1. Zr₄C₃Ge (P6₃/mmc, #194): ML-r2SCAN meta-GGA root mean square (RMS) electron velocity on the Fermi surface 6.0 ×10⁵ m/s
2. TaPd5Al2 (I4/mmm): ML-r2SCAN meta-GGA root mean square (RMS) electron velocity on the Fermi surface 4.2 ×10⁵ m/s
3. Sr₂AgCu₃Al₄ (P4̄m2, #115): ML-r2SCAN meta-GGA root mean square (RMS) electron velocity on the Fermi surface 6.6 ×10⁵ m/s
4. Y₃Rh₂Ge₃ (Cmcm, #63): ML-r2SCAN meta-GGA root mean square (RMS) electron velocity on the Fermi surface 3.7 ×10⁵ m/s
5. Ti3Sn2N4 (Imma): ML-r2SCAN meta-GGA root mean square (RMS) electron velocity on the Fermi surface 6.0 ×10⁵ m/s
6. Zr₂Re (P4₂/mnm, #136): ML-r2SCAN meta-GGA root mean square (RMS) electron velocity on the Fermi surface 2.1 ×10⁵ m/s
7. Sr₂Pt₃Ge₅ (P31m, #157): ML-r2SCAN meta-GGA root mean square (RMS) electron velocity on the Fermi surface 5.4 ×10⁵ m/s
8. TaAg₃ (P4/nmm, #129): ML-r2SCAN meta-GGA root mean square (RMS) electron velocity on the Fermi surface 7.8 ×10⁵ m/s